| crystal | method | remark | ε(0) |
|---|---|---|---|
| amorphous silicon yttrium aluminum oxynitride (Si₀.₉₁Y₀.₀₆Al₀.₀₃O₀.₇₈₂N₀.₇₈₂) | ML-r2SCAN meta-GGA | a learned potential made the glass | 7.15 |
| amorphous Zn28Sn27Zr26In19 oxide | ML-r2SCAN meta-GGA | a learned potential made the glass | 17.1 |
| amorphous Ge45In51Te4 | ML-r2SCAN meta-GGA | a learned potential made the glass | 27.7 |
| amorphous Se₀.₄₇In₀.₃₈Bi₀.₁₅ | ML-r2SCAN meta-GGA | a learned potential made the glass | 25.2 |
| amorphous Si₀.₅₃Pb₀.₂₄Ga₀.₂₃O₁.₆₅ | ML-r2SCAN meta-GGA | a learned potential made the glass | 8.3 |
| amorphous hafnium aluminum oxynitride (Hf₀.₅₇Al₀.₄₃O₀.₈₅₆N₀.₆₂) | ML-r2SCAN meta-GGA | a learned potential made the glass | 17.7 |
| amorphous HfTiOx (Hf:Ti = 75:25) | ML-r2SCAN meta-GGA | a learned potential made the glass | 21.3 |
| amorphous Ta65Ge18Ba12Zr5 oxide | ML-r2SCAN meta-GGA | a learned potential made the glass | 15.8 |
| amorphous silicon yttrium calcium oxynitride (Si₀.₈₅Y₀.₁Ca₀.₀₅O₀.₅₀₂N₀.₉₃₂) | ML-r2SCAN meta-GGA | a learned potential made the glass | 9.0 |
| amorphous yttrium gallium oxynitride (Y₀.₆₄Ga₀.₃₆O₀.₇₀₄N₀.₅₃₁) | ML-r2SCAN meta-GGA | a learned potential made the glass | 18.8 |
| amorphous LaBiOx (La:Bi = 60:40) | ML-r2SCAN meta-GGA | a learned potential made the glass | 23.1 |
| amorphous Ba₀.₄₉Zr₀.₄₅Ta₀.₀₆O₁.₅₄ | ML-r2SCAN meta-GGA | a learned potential made the glass | 17.0 |
| amorphous Si85Al9Ca6 oxynitride with 19% N | ML-r2SCAN meta-GGA | a learned potential made the glass | 5.50 |
| amorphous La₀.₅₄Hf₀.₃Ti₀.₁₆O₁.₇₃ | ML-r2SCAN meta-GGA | a learned potential made the glass | 23.2 |
| amorphous silicon tungsten oxynitride (Si₀.₈₅W₀.₁₅O₁.₁₆₆N₀.₆₅₆) | ML-r2SCAN meta-GGA | a learned potential made the glass | 6.61 |
| amorphous boron phosphorus oxynitride (B₀.₇₈P₀.₂₂O₀.₆₈₈N₀.₆₈₈) | ML-r2SCAN meta-GGA | a learned potential made the glass | 4.90 |
| amorphous Sn₀.₅₆Ga₀.₃Ge₀.₁₄O₁.₈₅ | ML-r2SCAN meta-GGA | a learned potential made the glass | 13.1 |
| amorphous Ta₀.₈₇Te₀.₁₃Ox | ML-r2SCAN meta-GGA | a learned potential made the glass | 19.6 |
| amorphous Ta64Ti27Bi9 oxide | ML-r2SCAN meta-GGA | a learned potential made the glass | 22.4 |
| amorphous Zn₀.₆₉Ge₀.₂W₀.₁₁O₁.₄₂ | ML-r2SCAN meta-GGA | a learned potential made the glass | 12.3 |
| amorphous GaInAlLuOx (Ga:In:Al:Lu = 46:30:16:8) | ML-r2SCAN meta-GGA | a learned potential made the glass | 12.6 |
| amorphous Al₀.₆Na₀.₂₁B₀.₁₉O₁.₂₉ | ML-r2SCAN meta-GGA | a learned potential made the glass | 6.82 |
| amorphous Se₀.₅₇Ge₀.₃Te₀.₀₇Ga₀.₀₆ | ML-r2SCAN meta-GGA | a learned potential made the glass | 11.2 |
| amorphous Si46In37Al17 oxide | ML-r2SCAN meta-GGA | a learned potential made the glass | 8.4 |
| amorphous Si₀.₉₇Al₀.₀₃Ox | ML-r2SCAN meta-GGA | a learned potential made the glass | 3.83 |
| amorphous Al₀.₈₆Ta₀.₁Ti₀.₀₄Ox | ML-r2SCAN meta-GGA | a learned potential made the glass | 10.1 |
| amorphous Si₀.₅₅Y₀.₂₅Sr₀.₂O₁.₆₈ | ML-r2SCAN meta-GGA | a learned potential made the glass | 9.2 |
| amorphous In₀.₃₉Sn₀.₂₅Mg₀.₂₂Hf₀.₁₄O₁.₅₈ | ML-r2SCAN meta-GGA | a learned potential made the glass | 15.5 |
| amorphous Se₀.₄₁Ge₀.₃₇Sb₀.₂₂ | ML-r2SCAN meta-GGA | a learned potential made the glass | 24.3 |
| amorphous Zr₀.₇₄Li₀.₂₆O₁.₆₁ | ML-r2SCAN meta-GGA | a learned potential made the glass | 21.3 |
| amorphous tantalum aluminum oxynitride (Ta₀.₉₃Al₀.₀₇O₂.₂₅₂N₀.₁₁₉) | ML-r2SCAN meta-GGA | a learned potential made the glass | 18.4 |
| amorphous Se₀.₇₂Sn₀.₁₇Ge₀.₁₁ | ML-r2SCAN meta-GGA | a learned potential made the glass | 11.4 |